Machine-learning estimates, not calculations

P42/mnm MoO2(100) on R-3m KPrS2(0001) was studied in ML-estimated r2SCAN+rVV10 (remark: this method failed a lab check: work of separation), where its interfacial work of separation equals 0.44 J/m².
Pnma PbBi2S4(001) on P21/c As2S3(010) was studied in ML-estimated r2SCAN+rVV10, where its interfacial work of separation equals 0.34 J/m².
AlP (110) on Co3O4 (110) was studied in ML-estimated r2SCAN+rVV10, where its interfacial work of separation equals 2.72 J/m².
Within ML-estimated r2SCAN+rVV10, PaIr3 (111) on CuAl2 (110) is found to have an interfacial work of separation of 3.88 J/m².